Estimates, from a fitted model

ML-estimated refractive index:
V₀.₆Ta₀.₄BO₄ is 2.12
Ge₄.₀₀₈P₂.₈₇As₀.₀₅ is 4.19
Si₂P₂O is 2.58
NaVSe₃ is 3.05
K₂CaSiO₄ is 1.60
Cs4Ni3Cl10 is 1.70
NaScH2CS5 (Imma) is 2.08
KV(HO₂)₂ is 1.71
Ca₂.₉₅Fe₀.₀₅P₂O₈ is 1.65
Ba₀.₉₇Sr₀.₀₃MnO₃ is 2.33
CsAg7Te4 is 3.12
PdCl₄ is 2.39
K2Ni2Cr3O12 is 1.96
NaSr₆NdSi₄O₁₆ is 1.73
Y₂GeCO₇ is 1.83
monoclinic SrHO₂ (P2₁/c) is 1.64
SrH₄SO₆ is 1.54
Ca₃Sr₂(BrO₂)₂ is 1.83
monoclinic Bi₂Cu₀.₂Ba₀.₈Se₄O₁₂ (P2₁/c) is 1.96
Na₂BH₄BrO₄ is 1.55
CdHfO₃ is 2.08
Rb2Mn3Ti2H2O10 is 2.01
ZnAs2S4 (R3m) is 2.70
SCl₆ is 1.86
CsScV₂O₇ is 1.90
CaCu₂Ge₈Bi₄Te₁₇ is 4.75
H₂HgWO₅ is 1.98
Ba₂SrSc₂O₆ is 1.98
VNbS₇C is 2.61
KGaAs₂S₇ is 2.28
(NH₄)₂PdCl₆ is 1.77
Sm₃Al₅O₁₂ is 1.86